Rough figures, taken from calculations and perturbed at random

polar orthorhombic HfO2, substitutional C on the O sublattice | approximate HSE06 (remark: the host may rearrange around C_O(+4)) | ε(+4/+3) above the valence band maximum: 3.03 eV
β-Ga2O3, single O vacancy and Li substituting for Ga on neighbouring sites | approximate HSE06 | binding energy (positive if they attract) (Li_Ga(-1) + v_O(+2) → Li_Ga–v_O(+1)): 1.64 eV
A-La2O3, single O vacancy adjacent to Y on the La sublattice | approximate HSE06 | binding energy (positive if they attract) (Y_La(0) + v_O(+2) → Y_La–v_O(+2)): 0.39 eV
wurtzite AlN [P63mc], nearest-neighbor pair of Ti substituting for Al and a Li atom occupying an Al site | approximate HSE06 | transition level above valence band (-1/-2): 4.94 eV